Estimates for ideal, clean interfaces

{"formula": "hexagonal Ru (10-11)/orthorhombic W2C (010)", "xc": "ML-estimated r2SCAN+rVV10", "ideal work of separation (W_sep) [J/m^2]": 5.52}
{"formula": "rhombohedral Bi2Te2Se (0001)/hexagonal ZnS (0001)A [4H polytype]", "xc": "ML-estimated r2SCAN+rVV10", "ideal work of separation (W_sep) [J/m^2]": 0.35}
{"formula": "orthorhombic NiSb2 (101)/rhombohedral BaTiF6 (11-20)", "xc": "ML-estimated r2SCAN+rVV10", "remark": "this method failed a lab check: work of separation", "ideal work of separation (W_sep) [J/m^2]": 0.25}
{"formula": "cubic TbZn (100)/tetragonal Nb5Se4 (110)", "xc": "ML-estimated r2SCAN+rVV10", "ideal work of separation (W_sep) [J/m^2]": 2.31}
{"formula": "hexagonal Sr (0001)/hexagonal BN (0001)", "xc": "ML-estimated r2SCAN+rVV10", "remark": "this method failed a lab check: work of separation", "ideal work of separation (W_sep) [J/m^2]": 0.36}
{"formula": "cubic BeTe (110)/cubic SrTiO3 (100)", "xc": "ML-estimated r2SCAN+rVV10", "ideal work of separation (W_sep) [J/m^2]": 0.73}
{"formula": "P63/mmc WB2(10-12) on Pm-3m TbHg(110)", "xc": "ML-estimated r2SCAN+rVV10", "ideal work of separation (W_sep) [J/m^2]": 2.85}
{"formula": "V (110) on a Si-terminated FeSi-type CoSi (111) substrate", "xc": "ML-estimated r2SCAN+rVV10", "remark": "this method has passed no lab check, and failed one on pairs that react", "separation work [J/m^2]": 4.88}
{"formula": "W (110) on a rhombohedral MoB2-type MoB2 (10−14) substrate", "xc": "ML-estimated r2SCAN+rVV10", "remark": "this method has passed no lab check, and failed one on pairs that react", "separation work [J/m^2]": 4.51}
{"formula": "hexagonal TlInS2 (10-12)/cubic AlP (110)", "xc": "ML-estimated r2SCAN+rVV10", "ideal work of separation (W_sep) [J/m^2]": 0.99}
{"formula": "Pnnm CuSe2(010) on P-6m2 WC(10-11)", "xc": "ML-estimated r2SCAN+rVV10", "ideal work of separation (W_sep) [J/m^2]": 2.72}
{"formula": "orthorhombic Ni2Ge (001)/tetragonal CuGaS2 (101)", "xc": "ML-estimated r2SCAN+rVV10", "remark": "this method failed a lab check: work of separation", "ideal work of separation (W_sep) [J/m^2]": 1.86}
{"formula": "monoclinic CaAl4O7 (110)/monoclinic YNbO4 (010)", "xc": "ML-estimated r2SCAN+rVV10", "ideal work of separation (W_sep) [J/m^2]": 1.52}
{"formula": "Fm-3m CoSi2(110) on C2/c Ta6S(10-1)", "xc": "ML-estimated r2SCAN+rVV10", "ideal work of separation (W_sep) [J/m^2]": 4.07}
{"formula": "W (110) (Pm-3n)/hexagonal C (0001)", "xc": "ML-estimated r2SCAN+rVV10", "ideal work of separation (W_sep) [J/m^2]": 0.93}
{"formula": "cubic Rh (110)/cubic PbTiO3 (110)", "xc": "ML-estimated r2SCAN+rVV10", "remark": "this method failed a lab check: work of separation", "ideal work of separation (W_sep) [J/m^2]": 2.15}
{"formula": "Pmmn RuB2(110) on P21/m ZrTe3(10-1)", "xc": "ML-estimated r2SCAN+rVV10", "ideal work of separation (W_sep) [J/m^2]": 1.53}
{"formula": "cubic Yb (100)/tetragonal Zr3Ge (100)", "xc": "ML-estimated r2SCAN+rVV10", "ideal work of separation (W_sep) [J/m^2]": 2.02}
{"formula": "hexagonal Sm (0001)/cubic Cu3Au (100)", "xc": "ML-estimated r2SCAN+rVV10", "ideal work of separation (W_sep) [J/m^2]": 2.99}
{"formula": "rhombohedral PdCoO2 (0001)/monoclinic ScAl3N4 (010) [wurtzite (11-20)]", "xc": "ML-estimated r2SCAN+rVV10", "remark": "this method failed a lab check: work of separation", "ideal work of separation (W_sep) [J/m^2]": 3.21}
{"formula": "tetragonal Ti2N (110)/cubic PbTe (100)", "xc": "ML-estimated r2SCAN+rVV10", "remark": "this method failed a lab check: work of separation", "ideal work of separation (W_sep) [J/m^2]": 2.19}
{"formula": "hexagonal PdTe (10-10)/tetragonal InGaAs2 (100) [zincblende (110)]", "xc": "ML-estimated r2SCAN+rVV10", "remark": "this method failed a lab check: work of separation", "ideal work of separation (W_sep) [J/m^2]": 1.04}
{"formula": "trigonal BaZnO2 (10-12)/cubic PbS (100)", "xc": "ML-estimated r2SCAN+rVV10", "ideal work of separation (W_sep) [J/m^2]": 1.1}
{"formula": "cubic ZrN (100)/orthorhombic V6Si5 (010)", "xc": "ML-estimated r2SCAN+rVV10", "ideal work of separation (W_sep) [J/m^2]": 2.34}